Rough figures, taken from calculations and perturbed at random

diamond (C), N at a site normally held by C as a nearest neighbour of N on the C sublattice by approximate HSE06 => fixed-charge binding energy for N_C(0) + N_C(0) → N_C–N_C(0) 3.78 eV
wurtzite AlN, first-neighbour pair formed by substitutional B on the Al site and the C_N substitutional defect by approximate HSE06 => equilibrium binding energy at mid-gap 0.59 eV
diamond-cubic Ge (Fd-3m), one B atom in place of a host Ge atom in the first coordination shell of a single H interstitial by approximate HSE06 => charge-neutral pair binding energy 1.81 eV
wurtzite GaN (P63mc), Ge replacing a Ga atom next to Mg at a Ga site by approximate HSE06 => binding energy (positive if they attract) (between neutral defects) 3.5 eV
anatase TiO2, Y on Ti's site next to Y on Ti's site by approximate HSE06 => binding energy when E_F lies at mid-gap -0.22 eV
HfZrO4 (Pc), N_O-Y_Zr complex, an ordered alloy by approximate HSE06 => binding energy (positive if they attract) (between neutral defects) 1.42 eV
monoclinic ZrO2, F on the O site paired with a Ga atom occupying a Zr site by approximate HSE06 => binding energy (positive if they attract) (F_O(+1) + Ga_Zr(0) → F_O–Ga_Zr(+1)) 0.35 eV
zinc-blende InP (F-43m), 1NN complex of C occupying one P site with the P monovacancy by approximate HSE06 => binding energy with the Fermi level at the valence band's top 1.08 eV
4H-SiC (P63mc), interstitial C next to interstitial N by approximate HSE06 (remark: N_i can rearrange into a lower defect) => binding energy of the -1 complex 2.9 eV
wurtzite BeO (P63mc), nearest-neighbor pair of a H atom at an interstitial site and a vacant O site by approximate HSE06 (remark: the atom fills the vacancy) => energy released by the reaction v_O(0) + H_i(+1) → v_O–H_i(+1) 3.63 eV
diamond cubic Si (Fd-3m), C on Si's site next to interstitial Cr by approximate HSE06 => fixed-charge binding energy for C_Si(0) + Cr_i(+1) → C_Si–Cr_i(+1) -0.08 eV
cubic Y2O3, nearest-neighbour configuration of a single O vacancy and Zr substituting for Y by approximate HSE06 => binding energy of the complex formed via Zr_Y(+1) + v_O(+2) → Zr_Y–v_O(+3) 0 eV
tetragonal GeO2, first-neighbour pair formed by the H_i defect and N at a site normally held by O by approximate HSE06 => binding energy in the neutral charge state 3.44 eV
m-HfO2, complex of an extra N atom between lattice sites and Ta substituting for Hf at nearest-neighbour separation by approximate HSE06 (remark: Ta_Hf–N_i can rearrange into a lower defect; N_i can rearrange into a lower defect) => binding energy of the complex formed via Ta_Hf(+1) + N_i(+2) → Ta_Hf–N_i(+3) 0.21 eV
crystalline InGaZnO4, with Ga and Zn ordered in rows, Al_Zn substitutional defect and a single In vacancy side by side by approximate HSE06 (remark: Al_Zn–v_In(0) can rearrange into a lower defect; Al_Zn–v_In can rearrange into a lower defect; the host may rearrange around v_In(0)) => binding energy (positive if they attract) (between neutral defects) 1.91 eV
cubic BN, nitrogen vacancy beside sulfur at a nitrogen site by approximate HSE06 (remark: S_N–v_N(0) can rearrange into a lower defect; S_N–v_N can rearrange into a lower defect; v_N can rearrange into a lower defect) => binding energy of the complex formed via S_N(+1) + v_N(-1) → S_N–v_N(0) 2.01 eV